Machine-learned estimates follow: all values approximate what the named method would give, and none is a calculation or measurement. Some random noise has been added.

In estimated HSE06, the binding energy (positive if they attract) (between neutral defects) associated with a pair made of Ni at the W position and an interstitial Li atom (Ni_{W}–Li_{i}) in 2H-WSe2 (P63/mmc) is about 1.70 eV.
Estimated HSE06 puts the interstitial-to-cluster binding energy for an interstitial nitrogen atom bound to the dopant-decorated vacancy S4V in diamond cubic Si (Fd-3m) (remark: all defects neutral) at -1.8 eV.
The short answer is that the estimated r2SCAN energy of segregation (dopant at the optimal interface site minus dopant in the semiconductor) for substitutional bismuth sitting between the vanadium digermanide film and the germanium (110) surface (remark: an idealized interface) is about -1.11 eV.
Note that the estimated HSE06 binding energy (positive if they attract) (between neutral defects) for the (Cl_O–Fe_Ge) defect complex in α-quartz GeO2 (P3_121) is 4.7 eV.
System: the Al_Si substitutional defect located at the silicon (111)/Sc$_{2}$Pt boundary (remark: an idealized interface); functional: estimated r2SCAN; segregation energy (minimum dopant energy over interface sites minus its energy within the semiconductor): -1.05 eV.
The predicted best-site segregation energy (interface minus semiconductor interior) for substitutional phosphorus on the Ge site at the junction of scandium monosilicide and germanium (110) (remark: an idealized interface), using estimated r2SCAN, is -1.4 eV.
Estimated r2SCAN interface segregation energy (referenced to the dopant inside the semiconductor, negative if the best interface site attracts it) for the gallium/silicon (001) heterointerface hosting a substitutional arsenic atom (remark: an idealized interface): -1.18 eV.
The short answer is that the estimated r²SCAN+rVV10 interfacial work of separation (both surfaces relaxed, impurity retained by the one that binds it more strongly) for a layer of iridium (111) on a substrate of baddeleyite-structured zirconia (-111) with magnesium impurities at 4.5e14 cm⁻² sandwiched between them (remark: this method failed a lab check: a work of adhesion's change between two substrates) is about 1.7 J m⁻².
